Machine-learning estimates for known or invented materials

Within ML-HSE06, Ba<sub>2</sub>FeH<sub>6</sub> (Fm-3m, #225) is found to have an optical permittivity ε<sub>opt</sub> of 3.89.

Within ML-r2SCAN+rVV10, GeSbAsTe5 (Pnma) is found to have a formation enthalpy of -0.02 eV per atom.